Learned estimates of DFT results (not simulated directly):

ML-r2SCAN+rVV10 with HSE06 band edges run on P63/mmc Ti2AlC(0001) on F-43m AlSb(110), fit 2 (remark: this method failed a lab check) finished: n-type barrier height = 0.80 eV
ML-r2SCAN+rVV10 with HSE06 band edges run on BiAlO3(11-20) [R3c] contacted by TiN(100) [Fm-3m] (remark: this method failed a lab check) finished: n-type barrier height = 0.55 eV
ML-r2SCAN+rVV10 with HSE06 band edges run on Dy2O3(110) [Ia-3] contacted by ZrS(001) [P4/nmm] (remark: this method failed a lab check; 4f levels left out) finished: n-type barrier height = 1.51 eV
ML-r2SCAN+rVV10 with HSE06 band edges run on Pm-3m FeCo(110) on R-3c GaF3(10-14) (remark: this method failed a lab check) finished: n-type barrier height = 2.10 eV
ML-r2SCAN+rVV10 with HSE06 band edges run on MnO2(110) [P42/mnm] contacted by Ta(110) [Im-3m] (remark: this method failed a lab check) finished: n-type barrier height = 0.04 eV
ML-r2SCAN+rVV10 with HSE06 band edges run on Fm-3m Pt(100) on Immm Sr2PdO3(101) (remark: this method failed a lab check) finished: n-type barrier height = 0.82 eV
ML-r2SCAN+rVV10 with HSE06 band edges run on BaAgSb(0001) [P63/mmc] contacted by NiAl(111) [Pm-3m] (remark: this method failed a lab check) finished: n-type barrier height = 0.65 eV
ML-r2SCAN+rVV10 with HSE06 band edges run on ZnTe(100) [F-43m] contacted by AuZn(110) [Pm-3m], coincidence cell 2 (remark: this method failed a lab check) finished: n-type barrier height = 1.50 eV
ML-r2SCAN+rVV10 with HSE06 band edges run on Pm-3m PdCu3(100) on P4mm BaTiO3(100) (remark: this method failed a lab check) finished: n-type barrier height = 0.17 eV
ML-r2SCAN+rVV10 with HSE06 band edges run on OsP2(101) [Pnnm] contacted by Pt(100) [Fm-3m], coincidence cell 2 (remark: this method failed a lab check) finished: n-type barrier height = 0.75 eV
ML-r2SCAN+rVV10 with HSE06 band edges run on Bi2Te3(0001) [R-3m] contacted by CuAu(101) [P4/mmm] (remark: this method failed a lab check) finished: n-type barrier height = -0.76 eV
ML-r2SCAN+rVV10 with HSE06 band edges run on InSb(110) [F-43m] contacted by Ni(100) [Fm-3m] (remark: this method failed a lab check) finished: n-type barrier height = -0.28 eV
ML-r2SCAN+rVV10 with HSE06 band edges run on B2O3(01-11) [P3121] contacted by MoN(10-10) [P63mc] (remark: this method failed a lab check) finished: n-type barrier height = 3.25 eV
ML-r2SCAN+rVV10 with HSE06 band edges run on Li2ZrF6(10-10) [P-31m] contacted by Ga(111) [Cmce] (remark: this method failed a lab check) finished: n-type barrier height = 2.26 eV
ML-r2SCAN+rVV10 with HSE06 band edges run on Li3Sb(111) [Fm-3m] contacted by CoB(110) [Pnma] (remark: this method failed a lab check) finished: n-type barrier height = 0.75 eV
ML-r2SCAN+rVV10 with HSE06 band edges run on CsPbF3(100) [Pm-3m] contacted by LiPd(10-10) [P-6m2] (remark: this method failed a lab check) finished: n-type barrier height = 1.27 eV
ML-r2SCAN+rVV10 with HSE06 band edges run on Ca3PN(100) [Pm-3m] contacted by ScAs(100) [Fm-3m] (remark: this method failed a lab check) finished: n-type barrier height = 1.34 eV
ML-r2SCAN+rVV10 with HSE06 band edges run on InGa3N4(010) [Cm] [wurtzite (11-20)] contacted by ThP(100) [Fm-3m] (remark: this method failed a lab check) finished: n-type barrier height = 0.17 eV
ML-r2SCAN+rVV10 with HSE06 band edges run on R-3m SrSn2As2(0001) on P-3m1 MgO2H2(0001) (remark: this method failed a lab check) finished: n-type barrier height = 4.14 eV
ML-r2SCAN+rVV10 with HSE06 band edges run on BaMg2P2(0001) [P-3m1] contacted by TaRu(110) [P4/mmm] (remark: this method failed a lab check) finished: n-type barrier height = 0.13 eV
ML-r2SCAN+rVV10 with HSE06 band edges run on Al4SiC4(10-10) [P63mc] contacted by PdCoO2(01-12) [R-3m] (remark: this method failed a lab check) finished: n-type barrier height = 1.04 eV
ML-r2SCAN+rVV10 with HSE06 band edges run on Si(111) [Fd-3m] contacted by YB12(111) [Fm-3m] (remark: this method failed a lab check) finished: n-type barrier height = 0.52 eV
ML-r2SCAN+rVV10 with HSE06 band edges run on Y2O3(110) [Ia-3] contacted by Cr2AlC(0001) [P63/mmc] (remark: this method failed a lab check) finished: n-type barrier height = 1.57 eV
ML-r2SCAN+rVV10 with HSE06 band edges run on AgIn5Se8(001) [P-42m] contacted by PdAs2(100) [Pa-3] (remark: this method failed a lab check) finished: n-type barrier height = 0.09 eV
ML-r2SCAN+rVV10 with HSE06 band edges run on Fm-3m Au(110) on R-3c Al6Ge5(11-20) (remark: this method failed a lab check) finished: n-type barrier height = 0.69 eV
ML-r2SCAN+rVV10 with HSE06 band edges run on ScPtSb(110) [F-43m] contacted by Pr(0001) [P63/mmc] (remark: this method failed a lab check; 4f levels left out) finished: n-type barrier height = 0.79 eV
ML-r2SCAN+rVV10 with HSE06 band edges run on P-3m1 Co2AlSi2(0001) on P63/mmc SrIn2P2(0001) (remark: this method failed a lab check) finished: n-type barrier height = 0.90 eV
ML-r2SCAN+rVV10 with HSE06 band edges run on Sr4As2O(001) [I4/mmm] contacted by HfRu(100) [Pm-3m] (remark: this method failed a lab check) finished: n-type barrier height = 0.23 eV
ML-r2SCAN+rVV10 with HSE06 band edges run on La3TaO7(001) [Cmcm] contacted by SrSn(010) [Cmcm] (remark: this method failed a lab check) finished: n-type barrier height = 0.78 eV
ML-r2SCAN+rVV10 with HSE06 band edges run on Al2O3(0001) [R-3c] contacted by PrPt2(110) [Fd-3m], coincidence cell 3 (remark: this method failed a lab check; 4f levels left out) finished: n-type barrier height = 3.90 eV
ML-r2SCAN+rVV10 with HSE06 band edges run on Bi4Te3(10-11) [R-3m] contacted by HfMo2(100) [Fd-3m] (remark: this method failed a lab check) finished: n-type barrier height = 0.10 eV
ML-r2SCAN+rVV10 with HSE06 band edges run on Cu2HgSiS4(110) [Pmn21] contacted by TiN(100) [Fm-3m] (remark: this method failed a lab check) finished: n-type barrier height = 0.36 eV